orthorhombic Ag2SiSe2S(1 0 0) slab (space group Cmc21, no. 36); ML-r2SCAN+rVV10; ionization potential 5.70 eV
triclinic CsLaSn4S10(1 -1 2) slab (space group P-1, no. 2); ML-r2SCAN+rVV10; ionization potential 5.79 eV
tetragonal Mg6ZnPbCl12(1 0 0) slab (space group I-4m2, no. 119); ML-DFT-r2SCAN; ionization potential 5.90 eV
monoclinic BiNbO4(0 1 0) slab (space group P2/c, no. 13); ML-DFT-r2SCAN; ionization potential 6.35 eV
Rb2WO3(TeO3) (space group P213), (110) surface; ML-DFT-r2SCAN; ionization potential 5.99 eV
Na2MgF4 (space group P4122), (100) surface; ML-DFT-r2SCAN; ionization potential 7.41 eV
orthorhombic CsNb3Mo2O14(1 0 0) slab (space group Imm2, no. 44); ML-DFT-r2SCAN; ionization potential 6.66 eV
CaInZnO2(VO4) (space group Pnma), (101) surface; ML-DFT-r2SCAN; ionization potential 6.16 eV
Cd2Zn2Ta2O9 (space group P-3c1), (0001) surface; ML-DFT-r2SCAN; ionization potential 6.18 eV
trigonal Al4Mo2O9(01-12) slab (space group P-3c1, no. 165); ML-r2SCAN+U; ionization potential 5.17 eV
tetragonal Sr2PaS4(0 0 1) slab (space group P42mc, no. 105); ML-r2SCAN+rVV10; ionization potential 2.99 eV
Mg4Al7InSe14S2 (space group Fd-3m), (111) surface; ML-DFT-r2SCAN; ionization potential 5.56 eV
AgScW2O8 (space group P1), (100) surface; ML-DFT-r2SCAN; ionization potential 6.55 eV
SiSbSe (space group Pnna), (001) surface; ML-r2SCAN+rVV10; ionization potential 5.67 eV
Ca4HfTi3Si4O20 (space group P-1), (11-1) surface; ML-DFT-r2SCAN; ionization potential 6.74 eV
tetragonal Ca2HgAuF8(1 1 2) slab (space group I4/mmm, no. 139); ML-DFT-r2SCAN; ionization potential 7.14 eV